Estimates, from a fitted model

# ML-estimated tensile modulus [GPa]; ML-estimated compression modulus [GPa]; ML-estimated Debye temperature [K]
Hf2Na4O16Se4Ti: 76 49.7 348
Pb(HO)2: 30 21.1 194
Ba0.42Ni4Sb5.98Sn6.02: 120 86 271
NaCoAsO4: 76 64 382
Pm-3m GdSi6: 120 92 437
V0.44La0.56C: 190 140 441
Hf0.38Ta0.62B: 470 261 536
CeMn2: 80 68 238
Eu0.9Yb0.1: 20 12.2 117
In2SrAl2O7: 130 125 438
Y2Te3: 55 39.1 207
LaY2NbS7: 90 70 315
MnPd2O2: 110 154 303
Y2TiC: 90 72 314
Tb2SrGa2O7: 200 160 487
Ti0.86W0.14C: 490 260 819
R-3m BaLi2Cd2C2: 67 48.2 260
Fe2.97Ge1.03N0.86: 230 189 425
I4/m Eu2SiCl2S3: 49 37.9 236
C0.9975Sn0.0025: 1100 442 2167
V3P3Ru3Pt: 250 234 397
Ta0.56Fe0.44: 260 238 342
Au0.6Pd0.4: 110 174 210
Fm-3m Sr0.98Ba0.02: 13 11.9 142